Calculated results with some random noise added

## Hf0.5Zr0.5O2 in hafnia's polar orthorhombic form, with Hf and Zr in alternate (001) planes, vacancy of O next to a vacancy of Zr
approximate HSE06 results
remark: the host may rearrange around v_O–v_Zr(0)
transition level below conduction band (0/-2): 4.45 eV

## alpha-quartz SiO2 (P3221), As at a site normally held by Si adjacent to N at a site normally held by O
approximate HSE06 results
+1/0 thermodynamic level below the CBM: 6.25 eV

## m-HfO2, Nb atom occupying a Hf site
approximate HSE06 results
E_C − ε(+1/0): 1.63 eV

## β-Ga2O3 (C2/m), In on Ga's site next to N on O's site
approximate HSE06 results
distance of the +1/0 level below the conduction band: 2.91 eV

## wurtzite AlN, nearest-neighbor pair of an extra, interstitial nitrogen atom and sulfur in place of one nitrogen atom
approximate HSE06 results
remark: S_N–N_i(+4) has rearranged away from the named sites; S_N–N_i(+4) may not be converged; the host may rearrange around S_N–N_i(+2)
transition level below conduction band (+4/+2): 5.06 eV